Machine-learning estimates, not calculations

Q: What does estimated HSE06 give for the Mg_Zn-Cl_i pair in zinc-blende ZnS (remark: shallow levels aren't counted)?
A: The transition level above valence band (0/-1) is 1.09 eV.

Task: estimate the ML-estimated HSE06 result for S on O's site next to Zn on Ti's site in rutile (TiO2).
Answer: pair binding energy (S_O(0) + Zn_Ti(-2) → S_O–Zn_Ti(-2)) 0.37 eV

Task: estimate the estimated r2SCAN result for Pt interstitial carrying total charge 0 in ZrSiO4 (zircon-type).
Answer: migration barrier 0.63 eV

Task: estimate the ML-predicted HSE06 result for tungsten at a gallium site beside a Li_Ga substitution in wurtzite GaN.
Answer: binding energy for all-neutral constituents 5.18 eV